Predictions of a model fitted to DFT:

Task: estimate the ML-r2SCAN meta-GGA result for Y6Pt2Sn in Immm.
Answer: ħω_p 1.57 eV

Task: estimate the ML-r2SCAN+rVV10 result for bilayer As2SeO6 (remark: this method failed a lab check).
Answer: interfacial work of separation 0.372 J m⁻²

Task: estimate the ML-r2SCAN+U result for Na10Mn2FeGe2F20 in P-1.
Answer: effective mass (holes) 27.7 m₀

Q: What does ML-r2SCAN with HSE06 band edges give for NiGa on Si(110), with segregated P (remark: this method failed a lab check)?
A: The Schottky barrier height for electrons is 0.37 eV.